An oxygen interstitial in BiGaTeO$_{6}$ (P312, no. 149) was studied in an ML model of the study of a defect (r2SCAN, against HSE06's band edges) (remark: further charges may be stable), where its defect formation enthalpy at mid-gap E$_{F}$ under the growth conditions most favourable to the defect equals 2.4 eV.